Surrogate-model predictions

monoclinic HfO2, pair made of interstitial copper and interstitial fluorine (Cu_i–F_i) by ML-estimated HSE06 → E_bind for Cu_i^- + F_i^- -> (Cu_i–F_i)^2- (positive means attraction) 0.22 eV
beta-SiC, pair made of a germanium-on-silicon substitution and interstitial vanadium by surrogate HSE06 → E_bind for Ge_Si^0 + vanadium_i^0 -> (Ge_Si–vanadium_i)^0 (positive means attraction) -0.01 eV